Machine-learning estimates, not calculations

{"compound": "wurtzite GaN", "space_group": "P63mc", "system": "interstitial Be next to interstitial H", "method": "ML-hybrid DFT (HSE06)", "binding energy (positive if they attract) (Fermi level at the conduction band's bottom) [eV]": 2.06}
{"compound": "beta-Ga₂O₃", "system": "Si_{Ga}–Liᵢ pair", "method": "ML-hybrid DFT (HSE06)", "binding energy (positive if they attract) (Si_Ga(+1) + Li_i(+1) → Si_Ga–Li_i(+2)) [eV]": -0.36}